These notes report only estimates from a machine-learned model of what the named methods would give, not calculations or measurements. Some random noise has been added.

The surrogate HSE06 number for the pairing energy (neutral pair from neutral constituents, > 0 is attractive) of Br on S's site next to interstitial Mn in 2H-WS2 (P63/mmc) is 0.0 eV.
The surrogate r2SCAN data give the segregation energy (best interface site versus semiconductor bulk, negative values favour pile-up) for one vanadium atom in an interstitial position at the interface between CuAl and silicon(111) (remark: an idealized interface) as about -2.9 eV.
Modelling O on Si's site next to interstitial Cu in diamond cubic Si (Fd-3m) with surrogate HSE06, one finds that the binding energy (positive if they attract) (between neutral defects) is about 1.8 eV.
Within surrogate HSE06, the trapping energy (energy released when the neutral cluster binds one more neutral interstitial) for the complex formed when a single C interstitial joins the Bi3V cluster in diamond-cubic Ge (Fd-3m) comes to 1.3 eV.
With exchange and correlation described by surrogate HSE06, the binding energy E_b (positive means attraction) for neutral pair from neutral constituents for a vacancy of In next to Re on In's site in zinc-blende InP (F-43m) is 0.86 eV.
Checked the surrogate r2SCAN+rVV10 impurity-modified work of separation for palladium(111) in contact with tetragonal zirconia-structured zirconia(101) across an interface containing 11.0 atoms of B per square nanometre (remark: this method failed a lab check: a work of adhesion's change between two substrates) and got 2.1 J/m2.
The surrogate HSE06 binding energy E$_{b}$ (neutral pair from neutral constituents, positive if bound) for Bi$_{\mathrm{Ge}}$–Pd$_{\mathrm{Ge}}$ in diamond-cubic Ge (Fd$\bar{3}$m) is about 1.2 eV.
Note that the surrogate HSE06 binding energy for neutral defects (energy released on pairing) for a Mo–Pt defect pair (Mo<sub>i</sub>–Pt<sub>i</sub>) in Si is 1.30 eV.
In the surrogate HSE06 description of the Cu-In pair (Cu_Si–In_Si) in elemental silicon-I, the E_b (neutral defects, > 0 is attractive) is about 0.59 eV.
The table lists the surrogate r2SCAN dopant segregation energy (positive if the dopant prefers the semiconductor interior to every interface site) for the Sn_Si substitutional defect where LaGa₂ meets silicon(110) (remark: an idealized interface) as -1.0 eV.
Question: For Li at an interstitial site at the interface that silicon(100) forms with a-Zr₀.₇La₀.₃O₁.₈₅ (remark: an idealized interface; a learned potential made the glass), what is the interfacial segregation energy (energy at the preferred interface site, taking the semiconductor interior as zero) in surrogate r2SCAN? Answer: about -1.77 eV.
For the Al-on-Si substitution at the plane of contact between calcium (fcc) and silicon(100) (remark: an idealized interface), the dopant segregation energy (best interface site relative to the semiconductor interior, negative if the interface is preferred) expected from surrogate r2SCAN is -1.7 eV.
This section concerns platinum silicide on germanium(110) with Ga substituting for Ge at the interface (remark: an idealized interface), whose energy of segregation (dopant at the optimal interface site minus dopant in the semiconductor) in surrogate r2SCAN is -0.66 eV.
Evaluating the relaxed work of separation for potassium(110) deposited over H at a dose of 8.5e14 cm^-2 on dinickel silicide (100) (remark: not checked against measurements) with surrogate r2SCAN gives 1.19 J/m2.
Property: binding energy E_b (> 0 is attractive) for neutral pair from neutral constituents; system: Te_Ge–Ba_Ge in α-germanium; surrogate HSE06 value: about 2.6 eV.
